Estimates, from a fitted model

For each compound: ML-estimated band gap [eV]; ML-estimated modulus of elasticity [GPa]
CsTb₉(Cd₂S₉)₂ = 2.4 65
BaLi₂GeTe₄ = 1.2 30.6
LuAsOSe₂ = 1.2 71
KLi₂SbO₃ = 3.9 44.7
LiBH₆Ru₂O₉ = 1.8 68
Fe0.99Yb0.01Cl2 = 3.8 36.2
Y₀.₉₄La₀.₀₆TaO₄ = 4.9 194
Na0.4Rb0.6YW2O8 = 4.3 96
Li₂FeGeSe₄ = 1.6 42.1
Eu₂SiAs₀.₀₂S₃.₉₈ = 2.1 60
LiSm₃Pb₀.₂₅Hg₀.₇₅S₆ = 2.2 74
Sr₃Gd₂Te₂S₄ = 2.4 65
trigonal Ba₁.₉Sr₀.₁CN₂F₂ (P3̄m1) = 4.4 41.4
Nb2Pd3S8 = 1.3 40.5
CsTm₂Ag₂.₉₂Cu₀.₀₈Se₅ = 1.8 56
K₃CdH₅ = 4.3 27.7
tetragonal SrCs₀.₉₅Rb₀.₀₅SeF (P4/nmm) = 4.1 43.3
InCeS₃ = 1.2 73
Sr₆Sc₃Sb₃WO₂₁ = 3.5 210
Sr₃Ta₃N₇ = 1.5 218
CdI = 2.5 23.1
Sr₂SiO₂S₂ = 4.4 76
CdNd2Te4 = 1.1 44.5
Nd1.8Gd0.2SO6 (I222) = 6.4 113
ordered RbSnI₀.₅Br₂.₅ = 2.0 19.3
CuIn₀.₃₉Ga₀.₆₁Se₂ = 1.3 69
Ba₃S₂Se = 3.5 64
Cu₁.₅₇Ag₀.₄Zn₀.₉₈Ge₀.₀₉Si₀.₉₃Se₄ = 2.0 71
GdLa₀.₀₂Bi₁.₉₈ClO₄ = 2.3 93
W₀.₁₅Ta₀.₈₅IrGe = 1.4 219
B₂W(SrO₂)₆ = 3.9 95
ZnAg₀.₀₂Cu₁.₉₈SiTe₄ = 1.4 64